Machine-learning estimates, not calculations

Compound, Functional, Remark, Result
pentatitanium trisilicide (0001) (P6_3/mcm) on a tantalum ditelluride (20-1) (C2/m) substrate, ML-estimated r2SCAN+rVV10, -, work of interfacial separation 1.94 J m-2
Pnma SrH2(001) on Ima2 Sr2In2O5(100), ML-estimated r2SCAN+rVV10, -, work of interfacial separation 2.1 J m-2
lanthanum fluorosulfide (101) (P4/nmm) on a silicon(100) (Fd-3m) substrate, ML-estimated r2SCAN+rVV10, -, work of interfacial separation 1.54 J m-2
molybdenum(110) (Im-3m) on a rhenium(10-10) (P6_3/mmc) substrate, ML-estimated r2SCAN+rVV10, -, work of interfacial separation 5.69 J m-2
aluminum(111) (Fm-3m) on a Zr5Te4(110) (I4/m) substrate, ML-estimated r2SCAN+rVV10, -, work of interfacial separation 1.15 J m-2
Pnnm CrB4(101) on P63/mcm Zr5Ge3(10-10), ML-estimated r2SCAN+rVV10, -, work of interfacial separation 3.83 J m-2
copper antimony disulfide (001) (Pnma) on a tin selenide (010) (Cmcm) substrate, ML-estimated r2SCAN+rVV10, -, work of interfacial separation 0.45 J m-2
niobium nitride (10-10) (P-6m2) on a krypton difluoride (112) (I4/mmm) substrate, ML-estimated r2SCAN+rVV10, this method failed a lab check: work of separation, work of interfacial separation 2.66 J m-2
OsAl2(001) (I4/mmm) on a BaMg2As2(0001) (P-3m1) substrate, ML-estimated r2SCAN+rVV10, -, work of interfacial separation 1.19 J m-2
Sr2Nb5O9(001) (P4/mmm) on a TmTl(110) (Pm-3m) substrate, ML-estimated r2SCAN+rVV10, -, work of interfacial separation 1.99 J m-2
tin(101) (I4_1/amd) on an yttrium nitride (100) (Fm-3m) substrate, ML-estimated r2SCAN+rVV10, this method failed a lab check: work of separation, work of interfacial separation 1.07 J m-2
Pm-3m TbHg(100) on P4/mmm SrNb4O6(001), ML-estimated r2SCAN+rVV10, -, work of interfacial separation 2.32 J m-2
GeAsSe(001) (Pnna) on a barium hexafluoronickelate(IV) (10-10) (R-3m) substrate, ML-estimated r2SCAN+rVV10, -, work of interfacial separation 0.26 J m-2
Ir3Si4(100) (Pnma) on a magnesium aluminate (100) (Fd-3m) substrate, ML-estimated r2SCAN+rVV10, this method failed a lab check: work of separation, work of interfacial separation 2.49 J m-2
sodium(100) (Im-3m) on a titanium diboride (10-11) (P6/mmm) substrate, ML-estimated r2SCAN+rVV10, -, work of interfacial separation 1.25 J m-2
magnesium fluoride (110) (P4_2/mnm) on a palladium disulfide (001) (Pbca) substrate, ML-estimated r2SCAN+rVV10, -, work of interfacial separation 0.24 J m-2
Co2MnSi(110) (Fm-3m) on an yttrium chromite (001) (Pnma) substrate, ML-estimated r2SCAN+rVV10, this method failed a lab check: work of separation, work of interfacial separation 1.8 J m-2
V3B2(110) (P4/mbm) on a Ni3Ge(110) (Pm-3m) substrate, ML-estimated r2SCAN+rVV10, -, work of interfacial separation 5.48 J m-2
palladium(111)/Ca-terminated calcium stannate (010) (orthorhombic perovskite type), ML-estimated r2SCAN+rVV10, this method failed a lab check: a work of adhesion's change between two substrates, work of separation (WoS) 1.18 J m-2
lithium(110) (Im-3m) on a cobalt chromite (110) (Fd-3m) substrate, ML-estimated r2SCAN+rVV10, this method failed a lab check: work of separation, work of interfacial separation 3.09 J m-2
C2/m Gd3BiO3(100) on F-43m BeTe(110), ML-estimated r2SCAN+rVV10, -, work of interfacial separation 1.11 J m-2
BaCu2S2(001) (Pnma) on a RbLuSe2(10-14) (R-3m) substrate, ML-estimated r2SCAN+rVV10, -, work of interfacial separation 1.31 J m-2
arsenic triselenide (010) (P2_1/c) on a strontium zirconate (010) (Pnma) substrate, ML-estimated r2SCAN+rVV10, -, work of interfacial separation 0.54 J m-2
P4/mmm FePt(101) on P-31m CaSb2O6(10-11), ML-estimated r2SCAN+rVV10, this method failed a lab check: work of separation, work of interfacial separation 1.36 J m-2